Values estimated by a neural network for possibly hypothetical materials (not simulated directly)

Compound & Functional & Remark & Tensile modulus [GPa] \\
\hline
a-Al₉₃O₇ (at.%, 2.470 g/cm3) & ML-r²SCAN+rVV10 & a learned potential made the glass & 110 \\
Fe₆₂Zr₉B₂₉ metallic glass (at.%) & ML-r2SCAN & a learned potential made the glass; the modulus is about 15% above a fully relaxed glass's & 181 \\
a-In₃₆Te₁₅S₄₉ (at.%) & ML-r²SCAN+rVV10 & a learned potential made the glass & 36.8 \\
a-HfO₂–ZrO₂–WO₃ (62 mol% HfO₂, 32 mol% ZrO₂, 6 mol% WO₃) & ML-r²SCAN+rVV10 & a learned potential made the glass & 135 \\
a-MgO₀.₃N₀.₄₇ & ML-r²SCAN+rVV10 & a learned potential made the glass & 108 \\
a-SiO₂–ZnO (52 mol% SiO₂, 48 mol% ZnO) & ML-r²SCAN+rVV10 & a learned potential made the glass & 71 \\
amorphous Si65Sr22Ti13 oxynitride with 40% N & ML-r²SCAN+rVV10 & a learned potential made the glass & 105 \\
a-Si₀.₅₉Hf₀.₃₃Zr₀.₀₈O₁.₅₆N₀.₃ & ML-r²SCAN+rVV10 & a learned potential made the glass & 106 \\
a-Ge₁₃Te₃₅S₅₂ (at.%) & ML-r²SCAN+rVV10 & a learned potential made the glass & 16.3 \\
a-Al₂O₃–SiO₂–HfO₂ (41.8 mol% Al₂O₃, 36.9 mol% SiO₂, 21.3 mol% HfO₂) & ML-r²SCAN+rVV10 & a learned potential made the glass & 124 \\
a-N₄₉Si₅₁ (2.454 g/cm3) & ML-r²SCAN+rVV10 & a learned potential made the glass & 173 \\
amorphous S64B36 oxide & ML-r²SCAN+rVV10 & a learned potential made the glass & 42.6 \\
amorphous Te70Nb24Si6 oxide & ML-r²SCAN+rVV10 & a learned potential made the glass & 52.8 \\
a-Ge₉Sb₉Te₈₂ (at.%) & ML-r²SCAN+rVV10 & a learned potential made the glass & 19.9 \\
a-Ge₃₇Te₂₅Se₃₈ (at.%) & ML-r²SCAN+rVV10 & a learned potential made the glass & 20.9 \\
a-Hf₀.₄₈Zr₀.₂₈Al₀.₂₄O₀.₈₁N₀.₇₂ & ML-r²SCAN+rVV10 & a learned potential made the glass & 160 \\